Machine-learning estimates, not calculations

With surrogate r2SCAN+rVV10, we obtain for P4/mbm Mo3B2(110) on P4/nmm NdOBr(001) (remark: this method failed a lab check: work of separation) an interfacial work of separation of 0.58 J/m².
Calculations on the SrHg(110)/Pb3O4(100) interface with surrogate r2SCAN+rVV10 (remark: this method failed a lab check: work of separation) yield an interfacial work of separation of 1.95 J/m².
Calculations on Fm-3m CaTe(100) on Pm-3m KMgF3(100) with surrogate r2SCAN+rVV10 yield an interfacial work of separation of 0.42 J/m².
With surrogate r2SCAN+rVV10, we obtain for the YbSi2(11-20)/Rb2TeCl6(100) interface (remark: this method failed a lab check: work of separation) an interfacial work of separation of 0.33 J/m².